Properties predicted by machine learning for possibly hypothetical materials

AgGaSi2P4 (I-4, No. 82), (101)-oriented surface, from the bulk band edges by ML-DFT-HSE06 → IP 5.57 eV
Ag2Al2O3S (C2, No. 5), absolute temperature 300 K by ML-r²SCAN+rVV10 → isotopically pure κph 1.29 W m⁻¹ K⁻¹